# Estimates from a network trained on simulations for materials that may not exist (not first-principles results)

[ML-r2SCANh] NaLaMo2O8 (space group I-4): ε∞ = 3.67
[ML-DFT-HSE06] LuHfTaSe₆ (space group Pc): ε∞ = 9.4
[ML-DFT-r2SCAN] ZnGa₂SiN₄ (space group Pmn2₁): ε_elec from r2SCAN = 5.03
[ML-PBE0] AcPtNbO₆ (space group P2₁/c): ε∞ = 4.81
[ML-DFT-HSE06] Gd₆Al₉SiO₂₃N (space group C2): ε∞ = 3.58
[ML-DFT-r2SCAN] lead(II) iodate (space group P2₁/c): ε∞ = 4.35
[ML-DFT-HSE06] Y₂GeO₄(CO₃) (space group P-1): ε∞ = 3.31
[ML-DFT-HSE06] Ba₂YBiO₆ (space group Fm-3m): ε∞ = 4.09